Note: every value here is a machine-learned estimate of the named method's result; none was calculated or measured. Some random noise has been added.

Modelling Ru (0001) on B-terminated aluminium diboride-type ZrB₂ (0001) with 2.6 atoms/nm² of boron trapped beneath the film (remark: not checked against measurements) with ML-predicted r2SCAN meta-GGA, one finds that the interfacial work of separation is 3.5 J m-2.
Property: relaxed separation work; system: the TiAl (101)/X1 oxyorthosilicate-type La₂SiO₅ (1̄01) stack with 0.70 ML of hydrogen between the layers (remark: this method failed a lab check: a work of adhesion's change between two substrates); ML-predicted r2SCAN+rVV10 value: 0.8 J m-2.
[ML-predicted HSE06 hybrid DFT] The binding energy (positive if they attract) (between neutral defects) for Si on the O site adjacent to Fe on the Al site in alpha-alumina (R-3c) is 2.81 eV.
At the ML-predicted r2SCAN+rVV10 level, the work of adhesion (energy per area to part the interface into relaxed surfaces, leaving the impurity where the energy is lower) for HfO₂ (001) (baddeleyite type) coated with Ag (111), with fluorine at 0.40 monolayer coverage at the boundary (remark: this method failed a lab check: a work of adhesion's change between two substrates) is 1.7 J m-2.
For the Ca_Ga–Co_In pair in CuAu-I ordered In0.5Ga0.5As (P-4m2, chemically ordered alloy), the ML-predicted HSE06 hybrid DFT pair binding energy (neutral pair from neutral constituents, positive if bound) is about 0.7 eV.
According to ML-predicted r2SCAN meta-GGA, the dopant segregation energy for an extra aluminum atom between lattice sites at the junction of YSi and Ge (110) (remark: an idealized interface) equals about -2.8 eV.
The predicted interface segregation energy (referenced to the dopant inside the semiconductor, negative if the best interface site attracts it) for substitutional tellurium at the PdCu/Ge (100) interface (remark: an idealized interface), using ML-predicted r2SCAN meta-GGA, is -2.3 eV.
For the Pt (111)/CuAl2-type Ni₂B (101) junction incorporating hydrogen at 10.5 atoms per nm² (remark: not checked against measurements), ML-predicted r2SCAN meta-GGA gives the relaxed interfacial work of separation as 2.45 J m-2.
The ML-predicted r2SCAN meta-GGA value of the segregation energy (energy change on moving the dopant from inside the semiconductor to its most stable interface site) for the a-Zn₀.₇Zr₀.₃O₁.₃/Si (100) interface with aluminum substituting for Si (remark: an idealized interface; a learned potential made the glass) is about -0.5 eV.
ML-predicted r2SCAN meta-GGA predicts the interfacial segregation energy (energy at the preferred interface site, taking the semiconductor interior as zero) for the Al_Ge substitutional defect at the junction of LaGa₂ and Ge (100) (remark: an idealized interface) to be about -0.71 eV.
This section concerns beryllium on the Si sublattice where Er (hcp) meets Si (100) (remark: an idealized interface), whose dopant segregation energy (best interface site relative to the semiconductor interior, negative if the interface is preferred) in ML-predicted r2SCAN meta-GGA is -1.88 eV.
The predicted E_bind for neutral pair from neutral constituents (isolated defects minus complex) for the F–Cd complex (Fᵢ–Cd_Si) in diamond cubic Si, using ML-predicted HSE06 hybrid DFT, is 1.9 eV.
ML-predicted r2SCAN meta-GGA puts the work of adhesion (energy per area to part the interface into relaxed surfaces, leaving the impurity where the energy is lower) for a layer of Os (0001) on a substrate of Ga₂O₃ (100) (β-gallia type) with 1.4e15 boron atoms per square centimetre sandwiched between them (remark: not checked against measurements) at about 0.9 J m-2.
System: the IrGa/Si (111) heterointerface hosting substitutional carbon on the Si site (remark: an idealized interface); functional: ML-predicted r2SCAN meta-GGA; bulk-to-interface segregation energy: -0.56 eV.
Within ML-predicted r2SCAN meta-GGA, the interfacial segregation energy (energy at the preferred interface site, taking the semiconductor interior as zero) for the Ti/Ge (110) interface with the aluminum interstitial (remark: an idealized interface) comes to -2.9 eV.
The short answer is that the ML-predicted r2SCAN meta-GGA segregation energy (negative when the best interface site is more stable than a site inside the semiconductor) for a-HfO₂ on Si (100) with one hydrogen atom in an interstitial position at the interface (remark: an idealized interface; a learned potential made the glass) is about -1.54 eV.
